Estimates, from a fitted model

Table. ML-estimated band gap [eV].
AlTa4Se8 | 0.19
RbNaZrTe3 | 1.02
Cu2ZnSn0.09Ge0.91S4 | 2.05
Cs2SnBr2.17Cl3.83 | 3.83
NaTa3(TeO6)2 | 4.09
YMgAsO | 2.07
orthorhombic CsSmCuS3 (No. 63) | 1.91
Sn2CdSe3 | 0.85
NaAlS2 | 4.34
MgCa2V3O8 | 0.99
AgBiOCl2 | 2.41
Sm0.4La1.6O3 | 5.09
Nd4RuO4Se4 | 0.63
Co2SiGeTe6 | 0.45
Ca2Sc3Ga7O17 | 4.97
Os0.95Ru0.05O4 | 3.27